We used a machine-learned model to estimate what the named method would give for every value below; these are not calculations or measurements. Some random noise has been added.

In the estimated HSE06 description of the nearest-neighbour pair of Mn occupying one Si site and a single H atom replacing Si in SiGe (F-43m), the binding energy (separated minus paired, all defects neutral) is 0.8 eV.
Next is a vacant site bordered by two P and one Sb in substitutional positions in silicon (remark: all defects neutral), where estimated HSE06 puts the total vacancy-dopant binding energy at 5.2 eV.
Turning to a defect pair in SiGe, ordered as zinc blende (the real alloy is random) with substitutional H on the Si site next to one Ag atom in place of a host Si atom, the estimated HSE06 defect binding energy (pair and separate parts all uncharged, positive means bound) amounts to 1.0 eV.
The estimated HSE06 trapping energy (energy released when the neutral cluster binds one more neutral interstitial) for a complex of one vacancy and two Te on adjoining lattice sites in Si with the Ti_i defect attached is 1.7 eV.
For a single C interstitial trapped by the Te3V cluster in Ge (Fd-3m), we find the estimated HSE06 sequential binding energy (energy with which the preformed neutral cluster holds one further neutral interstitial) to be 1.00 eV.
If estimated HSE06 is used for a cluster of three Ga and one Sn substituted next to a vacancy in Ge (Fd-3m), the resulting vacancy-dopant cluster binding energy (amount by which the neutral cluster lies below all its isolated neutral parts) is about 2.6 eV.
With the estimated HSE06 functional, the pairing energy (isolated neutral defects minus neutral pair, positive if bound) for the B interstitial with the Zn-on-Si substitution as its nearest neighbour in silicon works out to 2.68 eV.
This section concerns the nearest-neighbour pair of the Ru interstitial and Nb on the Ge sublattice in Ge, whose complex binding energy (sum of the two neutral formation energies minus that of the neutral pair) in estimated HSE06 is 1.6 eV.
In this work, the cluster binding energy (isolated neutral vacancy and dopants minus the neutral cluster) for the vacancy-dopant cluster SeSbV in germanium at the estimated HSE06 level is about 3.81 eV.
System: one Zn atom in an interstitial position and substitutional F on the Si site in adjacent positions in the SiGe (F-43m) lattice; functional: estimated HSE06; pair stabilization energy (energy saved by combining two neutral defects into a neutral complex): about 3.8 eV.
Based on estimated HSE06, the pairwise binding energy for the nearest-neighbour configuration of a single Ru atom replacing Si and the Sc_i defect in silicon (remark: all defects neutral) is estimated at about 1.79 eV.
For Cu on a host lattice site in the first coordination shell of the Zn_Si substitutional defect in silicon, estimated HSE06 gives the binding energy (energy released when two neutral defects form a neutral pair) as 0.94 eV.
